Estimates for ideal, clean interfaces

Compound	Method	Remark	Work of separation [J/m²]
tantalum(100)/nickel monoaluminide (110) interface	ML-predicted r2SCAN+rVV10	-	3.68
rhodium(100)/tantalum ditelluride (20$\bar{1}$) interface	ML-predicted r2SCAN+rVV10	-	1.94
PrPt$_2$(110)/calcium titanate (010) interface	ML-predicted r2SCAN+rVV10	this method failed a lab check: work of separation	2.27
niobium carbide (100)/thulium(10$\bar{1}$0) interface	ML-predicted r2SCAN+rVV10	-	2.76
Ti$_3$AlC(110)/Cu$_3$VS$_4$(110) interface	ML-predicted r2SCAN+rVV10	this method failed a lab check: work of separation	3.17
copper zinc germanium sulfide (110)/rubidium iodate (11$\bar{2}$0) interface	ML-predicted r2SCAN+rVV10	-	0.5
tantalum triselenide (001)/rubidium oxide (110) interface	ML-predicted r2SCAN+rVV10	this method failed a lab check: work of separation	1.06
RbLuSe$_2$(10$\bar{1}$4)/hexagonal gallium nitride (11$\bar{2}$0) interface	ML-predicted r2SCAN+rVV10	-	0.81
Pm-3m ScPt(111) on I4/mmm Th2N2Te(101)	ML-predicted r2SCAN+rVV10	this method failed a lab check: work of separation	1.52
tantalum(110)/CoGa(111) interface	ML-predicted r2SCAN+rVV10	-	4.88
MgAg(100)/platinum diselenide (0001) interface	ML-predicted r2SCAN+rVV10	-	1.27
KTbS$_2$(10$\bar{1}$4)/cadmium tin arsenide (110) interface	ML-predicted r2SCAN+rVV10	-	0.49
silver bromide (111)/gallium arsenide (111)B interface	ML-predicted r2SCAN+rVV10	-	0.98
BaCu$_4$S$_3$(010)/magnesium bromide (0001) interface	ML-predicted r2SCAN+rVV10	-	0.31
PtAl(111)/zirconium pentatelluride (010) interface	ML-predicted r2SCAN+rVV10	-	1.19
thorium(IV) phosphide (110)/iron diselenide (010) interface	ML-predicted r2SCAN+rVV10	-	1.27
R-3c Al2O3(0001) on I-42m Ag2BaGeS4(110)	ML-predicted r2SCAN+rVV10	-	0.91
Fm-3m HoN(100) on Fm-3m RbI(110)	ML-predicted r2SCAN+rVV10	-	0.27
BaAg$_5$(0001)/CoPt(001) interface	ML-predicted r2SCAN+rVV10	-	2.62
Co$_2$MnSi(111)/yttrium fluorosulfide (0001) interface	ML-predicted r2SCAN+rVV10	this method failed a lab check: work of separation	1.28
thorium monophosphide (100)/cobalt aluminide (100) interface	ML-predicted r2SCAN+rVV10	-	4.52
Cmce KO(010) on I4/mmm Pr2O2Te(101)	ML-predicted r2SCAN+rVV10	-	0.87
iron rhodium (100)/Ti$_2$AlN(0001) interface	ML-predicted r2SCAN+rVV10	-	4.35
MgPd(100)/hafnium dodecaboride (111) interface	ML-predicted r2SCAN+rVV10	-	3.55